orthorhombic LaYO₃(100) with a hexagonal MoS₂(0001) overlayer by ML-r2SCAN+rVV10 with HSE06 band edges => band offset VBM(MoS₂) − VBM(LaYO₃) 0.84 eV
tetragonal SnO₂(110) with a tetragonal La₂O₂Te(101) overlayer by ML-r2SCAN+rVV10 with HSE06 band edges => band offset VBM(La₂O₂Te) − VBM(SnO₂) 3.40 eV
Fm-3m PrN(100) on Pa-3 MgTe2(110), fit 2 by ML-r2SCAN+rVV10 with HSE06 band edges (remark: 4f levels left out) => band offset VBM(PrN) − VBM(MgTe₂) 0.40 eV
monoclinic As₂Se₃(010) with a trigonal Ag₂BaS₂(101̄1) overlayer by ML-r2SCAN+rVV10 with HSE06 band edges => band offset VBM(Ag₂BaS₂) − VBM(As₂Se₃) 0.58 eV
Ibam SiSe2(010) on P63mc CdS(11-20) by ML-r2SCAN+rVV10 with HSE06 band edges => band offset VBM(SiSe₂) − VBM(CdS) 0.12 eV
monoclinic HgCdO₂(100) with an orthorhombic SiSe₂(010) overlayer by ML-r2SCAN+rVV10 with HSE06 band edges => band offset VBM(SiSe₂) − VBM(HgCdO₂) -0.08 eV
Fm-3m CaF2(110) on P-3m1 SnSe2(0001) by ML-r2SCAN+rVV10 with HSE06 band edges => band offset VBM(CaF₂) − VBM(SnSe₂) -2.39 eV
zinc-blende ZnTe(110) with a M'-GdTaO₄(001) overlayer by ML-r2SCAN+rVV10 with HSE06 band edges (remark: 4f levels left out) => band offset VBM(GdTaO₄) − VBM(ZnTe) -3.42 eV
orthorhombic PtO₂(100) with a rhombohedral BaSnF₆(101̄0) overlayer, fit 2 by ML-r2SCAN+rVV10 with HSE06 band edges => band offset VBM(BaSnF₆) − VBM(PtO₂) -3.89 eV
orthorhombic BaTiO₃(100) with a cubic Rb₂O(111) overlayer, fit 2 by ML-r2SCAN+rVV10 with HSE06 band edges => band offset VBM(Rb₂O) − VBM(BaTiO₃) 2.33 eV
trigonal Ge₂Sb₂Te₅(0001) with an orthorhombic ScAlN₂(100) [wurtzite (11-20)] overlayer by ML-r2SCAN+rVV10 with HSE06 band edges => band offset VBM(ScAlN₂) − VBM(Ge₂Sb₂Te₅) -0.72 eV
tetragonal BaTiO₃(110) with a SiO₂(101) (I4̄2d) overlayer by ML-r2SCAN+rVV10 with HSE06 band edges => band offset VBM(SiO₂) − VBM(BaTiO₃) -1.71 eV
tetragonal BaTiO₃(110) with a rhombohedral SrNiF₆(112̄0) overlayer, fit 2 by ML-r2SCAN+rVV10 with HSE06 band edges => band offset VBM(SrNiF₆) − VBM(BaTiO₃) -2.81 eV
orthorhombic BaSi₂O₅(100) with a cubic Ar(100) overlayer by ML-r2SCAN+rVV10 with HSE06 band edges => band offset VBM(Ar) − VBM(BaSi₂O₅) -4.93 eV
trigonal Li₂CeP₂(0001) with an orthorhombic Ca₃AsN(110) overlayer by ML-r2SCAN+rVV10 with HSE06 band edges => band offset VBM(Ca₃AsN) − VBM(Li₂CeP₂) 0.85 eV
cubic TiCoSb(110) with a cubic GaSb(110) overlayer by ML-r2SCAN+rVV10 with HSE06 band edges => band offset VBM(GaSb) − VBM(TiCoSb) 0.28 eV
R-3m RbLuO2(10-14) on I-42d CuAlSe2(103) by ML-r2SCAN+rVV10 with HSE06 band edges => band offset VBM(RbLuO₂) − VBM(CuAlSe₂) -0.64 eV
I4/mcm Ba3SiO5(001) on P21/c Ca3WO6(001) by ML-r2SCAN+rVV10 with HSE06 band edges => band offset VBM(Ba₃SiO₅) − VBM(Ca₃WO₆) 1.82 eV
rhombohedral Sb₂Te₃(0001) with a hexagonal GaS(0001) overlayer by ML-r2SCAN+rVV10 with HSE06 band edges => band offset VBM(GaS) − VBM(Sb₂Te₃) -1.31 eV
orthorhombic Bi₂GeO₅(100) with a monoclinic BiSe₂(100) overlayer by ML-r2SCAN+rVV10 with HSE06 band edges => band offset VBM(BiSe₂) − VBM(Bi₂GeO₅) 2.36 eV
tetragonal BaCu₂O₂(001) with an orthorhombic P(010) overlayer by ML-r2SCAN+rVV10 with HSE06 band edges => band offset VBM(P) − VBM(BaCu₂O₂) 0.78 eV
trigonal HfSe₂(0001) with a trigonal CaO₂H₂(0001) overlayer by ML-r2SCAN+rVV10 with HSE06 band edges => band offset VBM(CaO₂H₂) − VBM(HfSe₂) -0.35 eV
cubic SrTiO₃(110) with a chalcopyrite CaGeN₂(100) overlayer, fit 3 by ML-r2SCAN+rVV10 with HSE06 band edges => band offset VBM(CaGeN₂) − VBM(SrTiO₃) 1.61 eV
P21/c Ca3WO6(001) on P21/m ZrS3(001) by ML-r2SCAN+rVV10 with HSE06 band edges => band offset VBM(Ca₃WO₆) − VBM(ZrS₃) 0.12 eV